{"formula": "amorphous 69.5Ta₂O₅–11.9ZrO₂–10.2HfO₂–8.5TiO₂ (mol%)", "xc": "ML-r2SCAN with HSE06's shift", "remark": "a learned potential made the glass; this method failed a lab check", "predicted optical gap E_opt from Tauc extrapolation [eV]": 4.61}
{"formula": "amorphous B36Sc33Nb16Ta15 oxide", "xc": "ML-r2SCAN+rVV10", "remark": "a learned potential made the glass", "formation energy per atom [eV/atom]": -3.07}
{"formula": "CsTlSiSe3", "sg": "P-1", "xc": "ML-r²SCAN", "r2SCAN high-frequency relative permittivity": 4.96}
{"formula": "orthorhombic lanthanum silver silicide La₃AgSi₃", "sg": "Imm2", "case": "(100)-oriented surface", "xc": "ML-r²SCAN", "surface energy [J m⁻²]": 1.00}
{"formula": "trigonal NaSr₂(SO₄)₂(OH)", "sg": "P3₁", "case": "Hᵢ migration, ion charge: 1, path: the easiest", "xc": "ML-r2SCAN on a learned potential's paths", "activation barrier for hopping [eV]": 0.28}
{"formula": "monoclinic strontium palladium phosphide SrPd₃P", "sg": "P2₁/c", "case": "(001)-oriented surface", "xc": "ML-r²SCAN", "surface energy [J m⁻²]": 1.02}
{"formula": "amorphous As₂₀Se₄₉B₃₁", "xc": "ML-r2SCAN+rVV10", "remark": "a learned potential made the glass", "formation energy per atom [eV/atom]": -0.19}
{"formula": "triclinic Rb₁₄BaMg₂Sn₇O₂₄", "sg": "P1̄", "xc": "ML-HSE06", "electronic dielectric constant": 2.81}
{"formula": "monolayer WSi₂N₄ contacted by TaN(110)", "xc": "ML-r2SCAN+rVV10", "work of adhesion W_adh for rigid separation [J m⁻²]": 1.11}
{"formula": "triclinic NaZn₄Ge₂ON₅", "sg": "P1̄", "xc": "ML-HSE06", "predicted band gap [eV]": 2.46}
{"formula": "cryolite-type sodium hexafluoroindate", "case": "(011)-oriented surface", "xc": "ML-r²SCAN", "VBM depth below vacuum [eV]": 7.67}
{"formula": "amorphous Ge13Ga11Te41S35", "xc": "ML-r2SCAN+D3", "remark": "a learned potential made the glass", "formation energy per atom [eV/atom]": -0.21}